cubic CaMg3Ga2Ag8Ge4 (space group F-43m) | ML-DFT-r2SCAN | ρλ 21 ×10⁻¹⁶ Ω m²
SrYSnAsIrAu (space group P-3m1) | ML-DFT-r2SCAN | ρλ 25 ×10⁻¹⁶ Ω m²